a-SiO2/a-HfO2 (oxide layer: 75% Ac + 25% Tc)
functional: ML-DFT (r2SCAN)
remark: a learned potential made the glass; this method failed a lab check; the HfO2 is largely crystalline
ΔVt: -0.553 V

a-SiO2/a-HfO2 (oxide layer: 50% Pm + 50% V)
functional: ML-DFT (r2SCAN)
remark: a learned potential made the glass; this method failed a lab check; the HfO2 is largely crystalline
ΔVt: -0.316 V

a-SiO2/a-HfO2 (oxide layer: 50% Ra + 50% Pm)
functional: ML-DFT (r2SCAN)
remark: a learned potential made the glass; this method failed a lab check; the HfO2 is largely crystalline
ΔVt: -0.859 V

a-SiO2/a-HfO2 (oxide layer: 50% Gd + 50% Sr)
functional: ML-DFT (r2SCAN)
remark: a learned potential made the glass; this method failed a lab check; the HfO2 is largely crystalline
ΔVt: -0.859 V

a-SiO2/a-HfO2 (oxide layer: 75% Al + 25% Yb)
functional: ML-DFT (r2SCAN)
remark: a learned potential made the glass; this method failed a lab check; the HfO2 is largely crystalline
ΔVt: 0.044 V

a-SiO2/a-HfO2 (oxide layer: 50% Po + 50% Sm)
functional: ML-DFT (r2SCAN)
remark: a learned potential made the glass; this method failed a lab check; the HfO2 is largely crystalline
ΔVt: -0.759 V

a-SiO2/a-HfO2 (oxide layer: 50% Bi + 50% Ge)
functional: ML-DFT (r2SCAN)
remark: a learned potential made the glass; this method failed a lab check; the HfO2 is largely crystalline
ΔVt: -0.489 V

a-SiO2/a-HfO2 (oxide layer: 75% Ge + 25% Ag)
functional: ML-DFT (r2SCAN)
remark: a learned potential made the glass; this method failed a lab check; the HfO2 is largely crystalline
ΔVt: -0.489 V

stack with Pm oxide between amorphous SiO2 and amorphous HfO2
functional: ML-DFT (r2SCAN)
remark: a learned potential made the glass; this method failed a lab check; the HfO2 is largely crystalline
ΔVt: -0.546 V

a-SiO2/a-HfO2 (oxide layer: 50% Dy + 50% Sn)
functional: ML-DFT (r2SCAN)
remark: a learned potential made the glass; this method failed a lab check; the HfO2 is largely crystalline
ΔVt: -0.201 V

a-SiO2/a-HfO2 (oxide layer: 50% Al + 50% U)
functional: ML-DFT (r2SCAN)
remark: a learned potential made the glass; this method failed a lab check; the HfO2 is largely crystalline
ΔVt: -0.010 V

amorphous SiO2/HfO2 with an oxide layer of 50% Ho and 50% Zr
functional: ML-DFT (r2SCAN)
remark: a learned potential made the glass; this method failed a lab check; the HfO2 is largely crystalline
ΔVt: -0.209 V

a-SiO2/a-HfO2 (oxide layer: 50% Mo + 50% Sn)
functional: ML-DFT (r2SCAN)
remark: a learned potential made the glass; this method failed a lab check; the HfO2 is largely crystalline
ΔVt: -0.174 V

a-SiO2/a-HfO2 (oxide layer: 50% Li + 50% Ti)
functional: ML-DFT (r2SCAN)
remark: a learned potential made the glass; this method failed a lab check; the HfO2 is largely crystalline
ΔVt: -0.628 V

amorphous SiO2/HfO2 with an oxide layer of 75% V and 25% Zr
functional: ML-DFT (r2SCAN)
remark: a learned potential made the glass; this method failed a lab check; the HfO2 is largely crystalline
ΔVt: -0.192 V

a-SiO2/a-HfO2 (oxide layer: 50% Lu + 50% V)
functional: ML-DFT (r2SCAN)
remark: a learned potential made the glass; this method failed a lab check; the HfO2 is largely crystalline
ΔVt: -0.120 V